Estimates, from a fitted model

One useful number: Y₀.₇₅Zr₄.₂₅GaSn₃ (P6₃/mcm, hexagonal) has an ML-estimated cell parameter a of 7.0 Angstrom.
One useful number: CdH2 has an ML-estimated enthalpy of formation from the elements of 0.22 eV/atom.
One useful number: ZrNiHfNbC₄ (Fm3̄m, cubic) has an ML-estimated cell parameter a of 3.58 Angstrom.
One useful number: TaBr2N has an ML-estimated volume per atom of 25 Å³.